Estimated by a model fitted to DFT

crystal; theory; remark; work of separation [J/m²]
Mo3Al2C(100) on a hexagonal YSi2(11-20) substrate; estimated r²SCAN+rVV10; -; 2.75
Sr(111)/Mo-ended SrMoO3(001); estimated r²SCAN+rVV10; this method has passed no lab check, and failed one on pairs that react; 1.84
Pt(110) on a NdScO3(001) substrate; estimated r²SCAN+rVV10; this method failed a lab check: work of separation; 2.27
SrAs(10-10) on a MgRh2O4(110) substrate; estimated r²SCAN+rVV10; -; 3.47
Pnma Ni2Ge(001) on P6/mmm BaAg5(0001); estimated r²SCAN+rVV10; -; 2.44
TmAu(100) on a Ta(100) substrate; estimated r²SCAN+rVV10; -; 3.5
SrNbO3(101) on a MnPd(101) substrate; estimated r²SCAN+rVV10; -; 2.38
Ru4Si3(001) on a ScGe(010) substrate; estimated r²SCAN+rVV10; -; 3.4
Al(001) on Zr-ended CaZrO3(010) (orthorhombic perovskite structure); estimated r²SCAN+rVV10; this method failed a lab check: a work of adhesion's change between two substrates; 1.36
NiS(10-11) on a BeTe(110) substrate; estimated r²SCAN+rVV10; this method failed a lab check: work of separation; 0.59
Na(110)/Mo2N(101); estimated r²SCAN+rVV10; this method has passed no lab check, and failed one on pairs that react; 1.48
Y(0001)/Zr-ended Zr2SnC(0001); estimated r²SCAN+rVV10; this method has passed no lab check, and failed one on pairs that react; 2.67
rhombohedral Al2O3(01-12) on a BeS(100) substrate; estimated r²SCAN+rVV10; -; 2.04
Ni3Sn4(001) on a CoPt(001) substrate; estimated r²SCAN+rVV10; -; 3.33
Im-3m Ir3Ge7(110) on P6/mmm NbB2(10-11); estimated r²SCAN+rVV10; -; 2.37
ZrCoBi(110) on a TiPtGe(110) substrate; estimated r²SCAN+rVV10; -; 4.13
Pm-3m NiAl(110) on P63/mmc Lu(10-10); estimated r²SCAN+rVV10; -; 3.08
Ir(111)/B-ended AlB2(0001); estimated r²SCAN+rVV10; this method has passed no lab check, and failed one on pairs that react; 3.72
Bi2O2Se(103) on a BaZrO3(110) substrate; estimated r²SCAN+rVV10; -; 1.33
YGe(010) on a La10Si8O3(10-10) substrate; estimated r²SCAN+rVV10; -; 1.82
CoSi(110) on a RbIO3(11-20) substrate; estimated r²SCAN+rVV10; this method failed a lab check: work of separation; 2.16
TaB(111) on a MgPd(110) substrate; estimated r²SCAN+rVV10; -; 3.14
RuSb2(110) on a Hf2N2S(0001) substrate; estimated r²SCAN+rVV10; -; 0.6
Ta3B2(110) on a Nb4N5(100) substrate; estimated r²SCAN+rVV10; -; 3.89
SnSe(100) [Pnma] on a MgO2H2(0001) substrate; estimated r²SCAN+rVV10; -; 0.26
Pd20Te7(11-20) on an InTe(111) substrate; estimated r²SCAN+rVV10; -; 1.7
V(110)/NiGe(111); estimated r²SCAN+rVV10; this method has passed no lab check, and failed one on pairs that react; 4.03
P6322 Ni3N(0001) on Pm-3m VIr3(100); estimated r²SCAN+rVV10; -; 5.61
P6/mmm BaAg5(0001) on Fm-3m Ni(111); estimated r²SCAN+rVV10; -; 2.53
P21/c MoO2(10-1) on P63/mmc Mo2GaC(0001); estimated r²SCAN+rVV10; -; 3.36
TaB2(10-12) on a Co2Si(100) substrate; estimated r²SCAN+rVV10; -; 5.26
WN(10-10) on a Co2MnGa(100) substrate; estimated r²SCAN+rVV10; -; 3.83